Rough figures, taken from calculations and perturbed at random.

For the binding energy (positive if they attract) (In_Ga(0) + Li_Ga(-2) → In_Ga–Li_Ga(-2)) of a nearest-neighbor In_Ga–Li_Ga pair in beta-gallium oxide, approximate DFT-HSE06 yields 0.12 eV.
Approximate DFT-HSE06 binding energy (positive if they attract) (Al_Ti(0) + v_Sr(0) → Al_Ti–v_Sr(0)) for a nearest-neighbor Al_Ti–V_Sr pair in tetragonal strontium titanate (I4/mcm) (remark: sensitive to the host's soft mode; the perfect host can distort, which the reference lacks; the host may rearrange around Al_Ti–v_Sr(0); the host may rearrange around v_Sr(0)): about 0.53 eV.
Approximate DFT-HSE06 | a nearest-neighbor Al_Ge–H_i pair in argutite (germanium dioxide) | binding energy (positive if they attract) (Fermi level at the valence band's top) | 0.0 eV
In the case of a nearest-neighbor Ca_La–Si_Al pair in rhombohedral lanthanum aluminate (R-3c), the binding energy (positive if they attract) (Fermi level at the conduction band's bottom) from approximate DFT-HSE06 is about 0.08 eV.
Next is Al on Zn's site next to interstitial H in zinc-blende ZnSe (F-43m), where approximate DFT-HSE06 puts the binding energy (positive if they attract) (Fermi level at the valence band's top) at -0.46 eV.
This section concerns a nearest-neighbor N_O–F_i pair in α-quartz silica (P3_221) (remark: N_O–F_i can rearrange into a lower defect; F_i can rearrange into a lower defect), whose binding energy (positive if they attract) (Fermi level at the conduction band's bottom) in approximate DFT-HSE06 is about -1.1 eV.
Based on approximate DFT-r2SCAN, the binding energy (positive if they attract) (N_O(+4) + v_Sc(0) → N_O–v_Sc(+4)) for a nearest-neighbor N_O–V_Sc pair in cubic scandium oxide is estimated at 5.19 eV.
What does approximate DFT-HSE06 give for the binding energy (positive if they attract) (Fermi level at mid-gap) of a nearest-neighbor Si_Al–V_N pair in wurtzite aluminum nitride (P6_3mc)? -1.15 eV.
The approximate DFT-HSE06 binding energy (positive if they attract) (Fermi level at the conduction band's bottom) for a nearest-neighbor F_O–Ta_Hf pair in ordered Hf0.5Zr0.5O2 (Pc, an ordered alloy) (remark: F_O–Ta_Hf(-6) may not be converged; some electrons of F_O–Ta_Hf(-6) may be the host's own; some electrons of Ta_Hf(-4) may be the host's own) is 0.4 eV.
Next is a nearest-neighbor Au_Si–Se_Si pair in c-silicon, where approximate DFT-HSE06 puts the binding energy (positive if they attract) (Fermi level at the valence band's top) at 0.7 eV.
In this work, the binding energy (positive if they attract) (Fermi level at the conduction band's bottom) for a nearest-neighbor Y_Hf–Y_Zr pair in ordered Hf0.5Zr0.5O2 (Pc, an ordered alloy) at the approximate DFT-HSE06 level is about 0.2 eV.
For a nearest-neighbor N_S–V_S pair in tungstenite (tungsten disulfide) (P6_3/mmc), the binding energy (positive if they attract) (Fermi level at mid-gap) at the approximate DFT-HSE06 level of theory is about 0.32 eV.
If approximate DFT-HSE06 is used for a nearest-neighbor N_O–V_O pair in hafnon (hafnium silicate) (remark: the host may rearrange around N_O–v_O(+6); N_O–v_O(+6) may not be converged), the resulting binding energy (positive if they attract) (N_O(+4) + v_O(+2) → N_O–v_O(+6)) is about -1.49 eV.
